ML estimates for materials that may not exist (not first-principles results):

formula  space group  method  m$_h$ [m0]
ZrNa$_2$Rb$_2$Se$_2$S$_2$  C2, monoclinic  ML-r²SCAN+rVV10  2.27
Cs2AuICl6  I4/mmm  ML-r²SCAN+rVV10  0.55
GaSr$_3$P$_3$  Cmce, orthorhombic  ML-r2SCAN  0.97
Sr$_9$Ba$_3$As$_3$PS$_6$  C2/m, monoclinic  ML-r2SCAN  1.03
MnCu$_2$Cs$_2$F$_6$  Pnma, orthorhombic  ML-r²SCAN+U+rVV10  8.4
Cu$_3$Dy$_2$RbS$_5$  Cmcm, orthorhombic  ML-r2SCAN  1.21
BeF2  P42/mnm  ML-r2SCAN  3.8
HfP$_4$Se$_6$S$_6$  P2/c, monoclinic  ML-r²SCAN+rVV10  2.03